Learned estimates of DFT results for possibly hypothetical materials:

Formula; Space group; System; Functional; IP [eV]
cubic FrAlPbSe3; I-43m; (110) surface plane; ML-r2SCAN+rVV10; 4.5